Note: every value here is a machine-learned estimate of the named method's result; none was calculated or measured. Some random noise has been added.

Estimated best-site segregation energy for one magnesium atom in place of a host Si atom at the junction of Y$_{5}$Ge$_{3}$ and Si (100) (remark: an idealized interface) (ML-r²SCAN): -2.8 eV.
ML-r²SCAN segregation energy (best interface site versus semiconductor bulk, negative values favour pile-up) for substitutional indium on the Ge site at the interface that Ge (100) forms with Ti (remark: an idealized interface): -1.2 eV.
[ML-r²SCAN] The interface segregation energy for interstitial carbon located at the SiGe (110)/NiSi$_{2}$ boundary (remark: an idealized interface) is about -1.1 eV.
Turning to one tantalum atom in an interstitial position at the interface of Hf$_{3}$Ge$_{2}$ on Si (100) (remark: an idealized interface), the ML-r²SCAN segregation energy (energy change on moving the dopant from inside the semiconductor to its most stable interface site) amounts to about -3.13 eV.
Result for zinc at an interstitial site placed at the BaSi$_{6}$-on-Si (100) interface (remark: an idealized interface), ML-r²SCAN level, interface segregation energy (lowest-energy interface site minus semiconductor bulk site): -1.7 eV.
What does ML-r²SCAN give for the segregation energy per dopant atom of a single zinc interstitial sitting between the a-Si$_{0.6}$Ca$_{0.4}$O$_{1.16}$N$_{0.29}$ film and the SiGe (100) surface (remark: an idealized interface; a learned potential made the glass)? -1.95 eV.
The ML-r²SCAN value of the segregation energy (negative when the best interface site is more stable than a site inside the semiconductor) for ZrW$_{2}$ on Si (111) with substitutional bismuth at the interface (remark: an idealized interface) is -1.0 eV.
The short answer is that the ML-r²SCAN bulk-to-interface segregation energy for a single boron atom replacing Si at the interface between Cd (hcp) and Si (100) (remark: an idealized interface) is -0.24 eV.
